Surrogate-model predictions

Calculations on FeSi2 (110) on Cu2CdSiS4 (010) with estimated r²SCAN+rVV10 yield an ideal work of separation of 1.23 J m⁻².

With estimated r²SCAN+rVV10, we obtain for TiIr3 (110) on BaAu2O4 (112) (remark: this method failed a lab check: work of separation) an ideal work of separation of 4.35 J m⁻².